According to ML-HSE06, HfYLiO4 in Pnma has an estimated bandgap energy of 5.8 eV.

At the ML-r2SCAN+U level, FeRaTeO6 in P312 (remark: without LO-TO splitting) shows a highest phonon wavenumber at q = 0 (without LO–TO splitting) of 684 1/cm.

According to ML-r2SCAN+rVV10, In(101) on O-ended PdCoO2(0001) (delafossite structure) (remark: this method failed a lab check) has a work of interfacial separation per unit area of 2.5 J/m2.

According to ML-HSE06, Ca vacancy in CaMg2Bi2 in P-3m1 (remark: further charges may be stable) has an E(0/1-) - E_VBM of 0.0 eV.

At the ML model of the study of adsorption in HSE06 (starting from r2SCAN's structures) level, a (106)-oriented Ag3Y2La surface in P4/mmm shows a HSE06 ΔE_ads(H) of -0.8 eV.

At the ML-r²SCAN level, a (001)-oriented AlZnNi3Ca surface in P2/m shows a work function of 3.4 eV.

At the ML model of a dielectric-dependent hybrid + SOC level, the β-Al0.5In0.5GaO3/β-Al0.5In0.25Ga1.25O3 heterojunction on a (010) β-AlIn0.5Ga0.5O3 substrate (remark: this method failed a lab check) shows a ΔE_v (β-Al0.5In0.5GaO3 relative to β-Al0.5In0.25Ga1.25O3) of 0.1 eV.

At the ML-HSE06 level, Ba2GeSe2S2 in P21/m shows an electronic part of the relative permittivity (ε_el) of 4.9.

At the ML-r2SCAN with HSE06's shift level, amorphous aluminum silicon hafnium oxynitride (Al0.39Si0.39Hf0.22O1.475N0.22) (remark: a learned potential made the glass; this method failed a lab check) shows an estimated E_g (Tauc) of 5.1 eV.

At the ML-r²SCAN level, GaSc2N3 in P-3m1 shows an estimated bandgap energy of 1.3 eV.

According to ML-r²SCAN, a (10-17)-oriented GaW2Zr3C4 surface in P63/mmc has a surface energy of 2.3 J/m2.

According to ML-r²SCAN, VGeRu in P3m1 has an E_form of -0.3 eV per atom.

At the ML-r²SCAN level, NbCd3 on amorphous HfO2 (remark: a learned potential made the glass) shows a W_sep (unrelaxed) of 0.8 J/m2.

According to ML-r²SCAN, Li2VHO2 in P-3m1 has a compression modulus of 107 GPa.

At the ML-r2SCAN+rVV10 level, Tl(0001) deposited on zinc blende-structured SiC(110) (remark: this method failed a lab check) shows a work of interfacial separation per unit area of 1.3 J/m2.

According to ML-RPBE, the (10-14) surface of V18Fe5Ru2O42 in P-3 has an E_ads(N) from RPBE of 0.2 eV.

According to ML-HSE06, GaTi3KSb4 in P6/mmm has an estimated bandgap energy of 0.0 eV.

At the ML-PBEsol+U level, ScIn2Ga3Ni3O12 in P-1 shows a static dielectric constant ε_0 of 12.

According to ML-r²SCAN, InCrNbO7 in P3 has an electronic part of the relative permittivity (ε_el) of 4.5.

At the ML-r²SCAN level, the (001) surface of Ga3SiSnPt4Rh3 in Cmcm shows a work function of 4.7 eV.

According to ML-r2SCAN+U, Cs2NaCeF6 in Fm-3m has an estimated bandgap energy of 2.2 eV.

According to ML-r²SCAN, a (11-23)-oriented InIr2Y surface in P63/mmc has a surface energy of 1.5 J/m2.

At the ML-r²SCAN level, Y3Ni2Ga4 in C2/m shows a ħω_p of 3.1 eV.

At the ML-r²SCAN level, YCrPdIn in F-43m shows an E_form of -0.5 eV per atom.